Rough figures, taken from calculations and perturbed at random.

The approximate HSE06 prediction for the (0/-) CTL above the VBM of the Ga–Mg complex (Ga_{Al}–Mg_{Al}) in AlN is about 0.6 eV.
With exchange and correlation described by approximate HSE06, the (+/0) CTL above the VBM for the As–Cu complex (As_{Ga}–Cu_{Ga}) in AsGa is 0.09 eV.
Going by approximate PBE0, the (2+/+) CTL above the VBM for the W–H complex (W_{In}–H_{i}) in GaInO4Zn (#10, ordered alloy) (remark: at or just beyond a band edge in HSE06) should be about 3.5 eV.
Approximate r²SCAN puts the (2+/+) CTL above the VBM for the Nb–Si complex (Nb_{Hf}–Si_{Hf}) in monoclinic HfO2 (#14) at -0.47 eV.
The approximate HSE06 value of the (-/3-) CTL above the VBM for the Na–vacancy complex (Na_{Cd}–V_{Cd}) in CdTe is 1.3 eV.
